Estimated by a model fitted to DFT

Q: What does ML-predicted r²SCAN+rVV10 give for Pb(100) covered by Nb$_3$Si(100)?
A: The work of separation is 2.1 J/m².

Task: estimate the ML-predicted r²SCAN+rVV10 result for P42/mnm IrO2(101) on P4/nmm LaSF(001) (remark: this method failed a lab check: work of separation).
Answer: work of separation 1.3 J/m²

Q: What does ML-predicted r²SCAN+rVV10 give for Ga(001) covered by Nb$_3$Au(100)?
A: The work of separation is 3.5 J/m².

Q: What does ML-predicted r²SCAN+rVV10 give for Pt$_2$Si(101) covered by Nb$_2$Se$_3$(10$\bar{1}$)?
A: The work of separation is 1 J/m².